{"compound": "amorphous SiO2/HfO2 stack with an oxide layer whose cations are 50% aluminum and 50% zirconium", "method": "ML-r2SCAN meta-GGA", "remark": "a learned potential made the glass; this method failed a lab check; the HfO2 is largely crystalline", "threshold shift [V]": 0.038}
{"compound": "SrPtAs2", "space_group": "P2/m", "method": "ML-r2SCAN meta-GGA", "bulk modulus [GPa]": 71}
{"compound": "aluminum containing dissolved iridium at 600 kelvin", "method": "ML-r2SCAN meta-GGA", "free energy of segregation to grain boundaries [eV]": -0.63}
{"compound": "β-Al0.25In0.5Ga1.25O3–β-Ga2O3 heterointerface on β-Al0.75Ga1.25O3(010)", "method": "an ML model of a dielectric-dependent hybrid+SOC", "remark": "this method failed a lab check", "hole barrier from the first layer into the second [eV]": 0.21}
{"compound": "hexagonal SmNiHg", "space_group": "No. 189", "method": "ML-r2SCAN meta-GGA", "bulk modulus [GPa]": 90}
{"compound": "orthorhombic Ba2GeSe4", "space_group": "No. 40", "system": "interstitial Ba (Ba_i), in the growth that favours it most", "method": "ML-r2SCAN+rVV10 with HSE06 band edges", "remark": "further charges may be stable", "formation energy with Fermi level in mid gap [eV]": 2.09}
{"compound": "trigonal BaSrCa2Mg4Sn2", "space_group": "No. 164", "method": "ML-r2SCAN meta-GGA", "shear modulus [GPa]": 20.9}
{"compound": "hexagonal ScTe3Cu2", "space_group": "No. 191", "method": "ML-r2SCAN meta-GGA", "formation energy [eV per atom]": -0.52}